All values below are estimates from a machine-learned model of what the named method would give, not calculations or measurements. Some random noise has been added.

We consider B on a host lattice site at the interface of Ge(111) with an overlayer of Sn (remark: an idealized interface), for which the ML-DFT (r2SCAN) segregation energy per atom (most stable interface position minus a position inside the semiconductor) is about -0.02 eV.
ML-hybrid DFT (HSE06) puts the attachment energy (one extra neutral interstitial joining a neutral cluster, positive if bound) for a cluster of two C substituted next to a vacancy in Si after capturing the Ni interstitial at 3.0 eV.
For the pairing energy (positive = bound) for neutral defects for a pair made of vanadium at an interstitial site and Ta at an interstitial site in monoclinic ZrO2 (P21/c), the ML-hybrid DFT (HSE06) value is about -0.1 eV.
The entry for the Al_i defect at the interface of WSi2 on Ge(001) (remark: an idealized interface) records the ML-DFT (r2SCAN) interfacial dopant segregation energy as -2.9 eV.
When O at an interstitial site neighboring Mn at a substitutional site in diamond cubic Si (Fd-3m, #227) is treated with ML-hybrid DFT (HSE06), the binding energy (positive if they attract) (between neutral defects) is 0.23 eV.
At the ML-DFT (r2SCAN) level, the bulk-to-interface segregation energy for Si on a host lattice site located at the Ge(110)/Ti5Si3 (Mn5Si3 type) boundary (remark: an idealized interface) is 0.0 eV.
Estimated vacancy-dopant cluster binding energy (amount by which the neutral cluster lies below all its isolated neutral parts) for a vacancy whose nearest neighbours include one Mg and two Al in Ge (germanium) (ML-hybrid DFT (HSE06)): 2.2 eV.
ML-hybrid DFT (HSE06) puts the binding energy of the complex (neutral defects, positive = bound) for Li replacing Si neighboring N replacing Si in zinc blende SiGe (atomically ordered alloy) at 1.07 eV.
